Estimates for ideal, clean interfaces

According to ML-r2SCAN+rVV10, a film of Cr(110) on rutile-type SnO₂(101) (remark: this method failed a lab check: a work of adhesion's change between two substrates) has a reversible work per unit area to separate the interface into two free surfaces of 3.7 J m⁻².

At the ML-r2SCAN+rVV10 level, Fm-3m PrH2(110) on F-43m BAs(110) (remark: this method failed a lab check: work of separation) shows a work per unit area to separate the interface into two free surfaces of 1.4 J m⁻².

At the ML-r2SCAN+rVV10 level, P63/mmc C(0001) on I41/amd MoB(001) shows a work per unit area to separate the interface into two free surfaces of 0.4 J m⁻².

According to ML-r2SCAN+rVV10, I4₁/amd YSi₂(103) with a Cmcm CaTi₂O₄(001) overlayer has a work per unit area to separate the interface into two free surfaces of 1.7 J m⁻².

According to ML-r2SCAN+rVV10, P4/nmm TaMoN(001) on P63mc CdS(10-10) (remark: this method failed a lab check: work of separation) has a work per unit area to separate the interface into two free surfaces of 0.9 J m⁻².

At the ML-r2SCAN+rVV10 level, P4₂/mnm SnO₂(100) with a Fm3̄m Ni(111) overlayer (remark: this method failed a lab check: work of separation) shows a work per unit area to separate the interface into two free surfaces of 1.8 J m⁻².

At the ML-r2SCAN+rVV10 level, Fm3̄m Pt(111) with a P6₃/mmc CuS(0001) overlayer shows a work per unit area to separate the interface into two free surfaces of 2.3 J m⁻².

At the ML-r2SCAN+rVV10 level, Pm-3m RbCaF3(110) on Ibam SiSe2(010) shows a work per unit area to separate the interface into two free surfaces of 0.3 J m⁻².

According to ML-r2SCAN+rVV10, R3̄ La₄Ti₃O₁₂(0001) with a Fdd2 PdF₄(100) overlayer has a work per unit area to separate the interface into two free surfaces of 1.8 J m⁻².

According to ML-r2SCAN+rVV10, Fd3̄m NdPt₂(111) with a Pm3̄m SrHg(100) overlayer has a work per unit area to separate the interface into two free surfaces of 2.3 J m⁻².

At the ML-r2SCAN+rVV10 level, P4₁32 Mo₃Al₂C(100) with a Pm3̄m SrHg(111) overlayer shows a work per unit area to separate the interface into two free surfaces of 2.2 J m⁻².

At the ML-r2SCAN+rVV10 level, P6/mmm TaB2(0001) on Fd-3m MgCu2(111) shows a work per unit area to separate the interface into two free surfaces of 4.2 J m⁻².

At the ML-r2SCAN+rVV10 level, I4/mcm TiSb2(101) on Pnma ThSe2(100) (remark: this method failed a lab check: work of separation) shows a work per unit area to separate the interface into two free surfaces of 0.9 J m⁻².

According to ML-r2SCAN+rVV10, Pm3̄m K₃AuO(100) with a P4/mbm Hf₃Ge₂(100) overlayer (remark: this method failed a lab check: work of separation) has a work per unit area to separate the interface into two free surfaces of 1.1 J m⁻².

According to ML-r2SCAN+rVV10, C2/m Al₂O₃(100) with a P4mm BaTiO₃(100) overlayer has a work per unit area to separate the interface into two free surfaces of 2.1 J m⁻².

According to ML-r2SCAN+rVV10, Fd3̄m Lu₂Ti₂O₇(110) with a P6₂22 NbGe₂(101̄0) overlayer (remark: this method failed a lab check: work of separation) has a work per unit area to separate the interface into two free surfaces of 1.5 J m⁻².

At the ML-r2SCAN+rVV10 level, P4/mbm Nb₃Si₂(110) with a Fm3̄m Au(110) overlayer shows a work per unit area to separate the interface into two free surfaces of 3.6 J m⁻².

At the ML-r2SCAN+rVV10 level, Fd3̄m Pd₁₃Te₃(111) with a P3̄1m Ta₂N(0001) overlayer shows a work per unit area to separate the interface into two free surfaces of 4.6 J m⁻².

At the ML-r2SCAN+rVV10 level, P6₃mc ZnO(0001)B with a Fm3̄m NiSi₂(111) overlayer (remark: this method failed a lab check: work of separation) shows a work per unit area to separate the interface into two free surfaces of 2 J m⁻².

At the ML-r2SCAN+rVV10 level, Fm3̄m Mg₂Ge(110) with a Pm3̄m TiRu(110) overlayer (remark: this method failed a lab check: work of separation) shows a work per unit area to separate the interface into two free surfaces of 3.3 J m⁻².

At the ML-r2SCAN+rVV10 level, a film of La(111) on wurtzite-type BeO(112̄0) (remark: this method failed a lab check: a work of adhesion's change between two substrates) shows a reversible work per unit area to separate the interface into two free surfaces of 1 J m⁻².

According to ML-r2SCAN+rVV10, F4̄3m CdSe(110) with a P6₃/mmc K₃Bi(0001) overlayer has a work per unit area to separate the interface into two free surfaces of 0.5 J m⁻².

At the ML-r2SCAN+rVV10 level, Pnma LaLuO₃(001) with an Im3̄m Li(110) overlayer (remark: this method failed a lab check: work of separation) shows a work per unit area to separate the interface into two free surfaces of 1.2 J m⁻².

At the ML-r2SCAN+rVV10 level, R3̄m CuGaO₂(112̄0) with a R3̄c Ga₂O₃(101̄1) overlayer shows a work per unit area to separate the interface into two free surfaces of 1.8 J m⁻².

According to ML-r2SCAN+rVV10, a film of Pb(111) on MnP-type NiSi(210) (remark: this method has passed no lab check, and failed one on pairs that react) has a reversible work per unit area to separate the interface into two free surfaces of 1.6 J m⁻².

At the ML-r2SCAN+rVV10 level, Pm3̄m SrZrO₃(100) with a P6̄m2 NbN(101̄2) overlayer (remark: this method failed a lab check: work of separation) shows a work per unit area to separate the interface into two free surfaces of 3.1 J m⁻².

According to ML-r2SCAN+rVV10, Fd3̄m LaRh₂(100) with a Pm3̄m TiIr₃(100) overlayer has a work per unit area to separate the interface into two free surfaces of 4.5 J m⁻².

According to ML-r2SCAN+rVV10, Pm-3m TiRe(100) on I4/mcm CuAl2(101) has a work per unit area to separate the interface into two free surfaces of 4.6 J m⁻².

At the ML-r2SCAN+rVV10 level, Pm-3m YAg(110) on P-31c Ti3O(0001) shows a work per unit area to separate the interface into two free surfaces of 3 J m⁻².

At the ML-r2SCAN+rVV10 level, a film of Ir(001) on FeB-type ZrSi(210) (remark: this method has passed no lab check, and failed one on pairs that react) shows a reversible work per unit area to separate the interface into two free surfaces of 5.1 J m⁻².

At the ML-r2SCAN+rVV10 level, P2₁/m Ir₄Si₅(001) with a Pnma Nb₂C(100) overlayer shows a work per unit area to separate the interface into two free surfaces of 4.2 J m⁻².

According to ML-r2SCAN+rVV10, F4̄3m VFeSb(100) with a Fd3̄m ZnGa₂O₄(100) overlayer has a work per unit area to separate the interface into two free surfaces of 2.5 J m⁻².